All results below come from a machine-learned surrogate that estimates what the named method would give; none is a calculation or measurement. Some random noise has been added.

The ML-estimated r²SCAN functional places the interface segregation energy for one palladium atom in an interstitial position at an interface site in the CuAl/Si(110) stack (remark: an idealized interface) at about -2.4 eV.
Property: binding energy Eb (energy cost of separating the pair) for neutral pair from neutral constituents; system: the (Bᵢ + Sᵢ) complex in α-SnO (P4/nmm); ML-estimated HSE value: about 0.4 eV.
With the ML-estimated r²SCAN+rVV10 functional, the relaxed work of separation (impurity left on the energetically preferred surface) for the Na(110)/B-terminated ZrB$_{2}$(0001) junction incorporating 11.5 atoms of oxygen per square nanometre (remark: this method has passed no lab check, and failed one on pairs that react) works out to 2.3 J m⁻².
The ML-estimated r²SCAN value of the work of separation for CuPd(110) on La$_{2}$SiO$_{5}$($\bar{1}$01) with silicon at a dose of 1.2e15 cm^-2 where the two meet (remark: not checked against measurements) is 0.4 J m⁻².
At the ML-estimated r²SCAN level, the relaxed work of separation for Tl(0001) on CoSi(001) with 2.1 atoms of boron per square nanometre trapped beneath the film (remark: not checked against measurements) is 1.2 J m⁻².
The predicted binding energy (positive if they attract) (between neutral defects) for a tin–selenium defect pair (SnSi–SeC) in 4H-SiC, using ML-estimated HSE, is 0.7 eV.
In the case of a monovacancy with one Sb and one Ga substituted in its first shell in diamond-cubic germanium (remark: all defects neutral), the total cluster binding energy from ML-estimated HSE is 1.9 eV.
For the Sn_W–Cr_W complex in 2H-WSe2 (P63/mmc, hexagonal), the pair binding energy (energy cost of separating the pair) for neutral defects expected from ML-estimated HSE is 0.6 eV.
ML-estimated r²SCAN work of separation (relaxed, with the impurity staying on whichever surface gives the lower energy) for the Al(111)/Hf-terminated HfB$_{2}$(0001) stack with chromium at an areal density of 3.4 nm^-2 between the layers (remark: not checked against measurements): 3.35 J m⁻².
The short answer is that the ML-estimated HSE binding energy of the added interstitial for the boron interstitial held at a vacancy decorated with three B on adjacent substitutional sites in α-germanium (remark: all defects neutral) is 4.28 eV.
Note that the ML-estimated r²SCAN segregation energy for interstitial cobalt at the interface of Re on Si(110) (remark: an idealized interface) is -2.52 eV.
Result for Y on Sc's site next to interstitial Ru in cubic Sc2O3 (Ia-3), ML-estimated HSE level, complex binding energy (neutral defects, positive if bound): about 0.3 eV.
If you need the relaxed adhesion energy (work per area to split the interface, minimized over which surface keeps the impurity) for Ag(111) deposited over fluorine impurities at 1.0e15 cm⁻² on baddeleyite-type ZrO$_{2}$(111) (remark: this method failed a lab check: a work of adhesion's change between two substrates), ML-estimated r²SCAN+rVV10 gives about 1.3 J m⁻².
ML-estimated HSE predicts the E_bind (> 0 is attractive) for neutral defects for Zn at an interstitial site adjacent to substitutional P on the O site in beta-Ga₂O₃ (C2/m) to be 1.29 eV.
For substitutional phosphorus at the buried interface of Li (bcc)-covered Si(111) (remark: an idealized interface), the interface segregation energy expected from ML-estimated r²SCAN is about -0.9 eV.
The entry for the Ta–Au complex (Ta_Si–Auᵢ) in zincblende SiGe (long-range-ordered alloy) records the ML-estimated HSE E_bind (neutral pair from neutral constituents, positive if bound) as 3.0 eV.
As for the Zr(0001)/Sc$_{2}$O$_{3}$(110) stack with chlorine at an areal density of 5.1 nm^-2 between the layers (remark: not checked against measurements), the work of separation after relaxation with ML-estimated r²SCAN comes out at 0.6 J m⁻².
